Formula & Method & Remark & Threshold-voltage change (ΔV$_{TH}$) [V] \\
\hline
stack with a mixed oxide of radium (75%) and gadolinium (25%) between amorphous SiO$_2$ and amorphous HfO$_2$ & ML-r²SCAN & a learned potential made the glass; this method failed a lab check; the HfO2 is largely crystalline & -0.967 \\
amorphous SiO2/HfO2 with an oxide layer of 75% Nb and 25% Ta & ML-r²SCAN & a learned potential made the glass; this method failed a lab check; the HfO2 is largely crystalline & -0.232 \\
amorphous SiO2/HfO2 with an oxide layer of 50% Al and 50% Ba & ML-r²SCAN & a learned potential made the glass; this method failed a lab check; the HfO2 is largely crystalline & -0.737 \\
stack with a mixed oxide of scandium (75%) and bismuth (25%) between amorphous SiO$_2$ and amorphous HfO$_2$ & ML-r²SCAN & a learned potential made the glass; this method failed a lab check; the HfO2 is largely crystalline & -0.307 \\
stack with a mixed oxide of strontium (75%) and zirconium (25%) between amorphous SiO$_2$ and amorphous HfO$_2$ & ML-r²SCAN & a learned potential made the glass; this method failed a lab check; the HfO2 is largely crystalline & -0.946 \\
stack with a mixed oxide of actinium (50%) and phosphorus (50%) between amorphous SiO$_2$ and amorphous HfO$_2$ & ML-r²SCAN & a learned potential made the glass; this method failed a lab check; the HfO2 is largely crystalline & -0.501 \\
stack with a mixed oxide of dysprosium (50%) and radium (50%) between amorphous SiO$_2$ and amorphous HfO$_2$ & ML-r²SCAN & a learned potential made the glass; this method failed a lab check; the HfO2 is largely crystalline & -0.767 \\
stack with a mixed oxide of ytterbium (75%) and carbon (25%) between amorphous SiO$_2$ and amorphous HfO$_2$ & ML-r²SCAN & a learned potential made the glass; this method failed a lab check; the HfO2 is largely crystalline & -0.264 \\
stack with a mixed oxide of calcium (75%) and gallium (25%) between amorphous SiO$_2$ and amorphous HfO$_2$ & ML-r²SCAN & a learned potential made the glass; this method failed a lab check; the HfO2 is largely crystalline & -0.661 \\
a-SiO$_2$/a-HfO$_2$ (Ti oxide layer) & ML-r²SCAN & a learned potential made the glass; this method failed a lab check; the HfO2 is largely crystalline & -0.090 \\
stack with a mixed oxide of neodymium (75%) and gallium (25%) between amorphous SiO$_2$ and amorphous HfO$_2$ & ML-r²SCAN & a learned potential made the glass; this method failed a lab check; the HfO2 is largely crystalline & -0.461 \\
stack with a mixed oxide of cesium (75%) and lanthanum (25%) between amorphous SiO$_2$ and amorphous HfO$_2$ & ML-r²SCAN & a learned potential made the glass; this method failed a lab check; the HfO2 is largely crystalline & -1.866 \\
stack with a mixed oxide of germanium (50%) and strontium (50%) between amorphous SiO$_2$ and amorphous HfO$_2$ & ML-r²SCAN & a learned potential made the glass; this method failed a lab check; the HfO2 is largely crystalline & -0.633 \\
stack with a mixed oxide of magnesium (75%) and boron (25%) between amorphous SiO$_2$ and amorphous HfO$_2$ & ML-r²SCAN & a learned potential made the glass; this method failed a lab check; the HfO2 is largely crystalline & -0.288 \\
a-SiO$_2$/a-HfO$_2$ interface with Ta–Y oxide interlayer (cation ratio 50:50, total cation dose 3.6×10¹⁴ cm⁻²) & ML-r²SCAN & a learned potential made the glass; this method failed a lab check; the HfO2 is largely crystalline & -0.194 \\
stack with a mixed oxide of calcium (75%) and lutetium (25%) between amorphous SiO$_2$ and amorphous HfO$_2$ & ML-r²SCAN & a learned potential made the glass; this method failed a lab check; the HfO2 is largely crystalline & -0.737 \\
stack with a mixed oxide of lutetium (75%) and neodymium (25%) between amorphous SiO$_2$ and amorphous HfO$_2$ & ML-r²SCAN & a learned potential made the glass; this method failed a lab check; the HfO2 is largely crystalline & -0.326 \\
amorphous SiO2/HfO2 with an oxide layer of 75% Pr and 25% Gd & ML-r²SCAN & a learned potential made the glass; this method failed a lab check; the HfO2 is largely crystalline & -0.584 \\
stack with a mixed oxide of vanadium (75%) and indium (25%) between amorphous SiO$_2$ and amorphous HfO$_2$ & ML-r²SCAN & a learned potential made the glass; this method failed a lab check; the HfO2 is largely crystalline & -0.179 \\
amorphous SiO2/HfO2 with an oxide layer of 50% Gd and 50% Na & ML-r²SCAN & a learned potential made the glass; this method failed a lab check; the HfO2 is largely crystalline & -1.101 \\
amorphous SiO2/HfO2 with an oxide layer of 75% Ra and 25% Sc & ML-r²SCAN & a learned potential made the glass; this method failed a lab check; the HfO2 is largely crystalline & -0.915 \\
amorphous SiO2/HfO2 with an oxide layer of 50% Nb and 50% Sc & ML-r²SCAN & a learned potential made the glass; this method failed a lab check; the HfO2 is largely crystalline & -0.110 \\
stack with a mixed oxide of aluminum (75%) and silver (25%) between amorphous SiO$_2$ and amorphous HfO$_2$ & ML-r²SCAN & a learned potential made the glass; this method failed a lab check; the HfO2 is largely crystalline & -0.351 \\
stack with a mixed oxide of lutetium (75%) and calcium (25%) between amorphous SiO$_2$ and amorphous HfO$_2$ & ML-r²SCAN & a learned potential made the glass; this method failed a lab check; the HfO2 is largely crystalline & -0.420 \\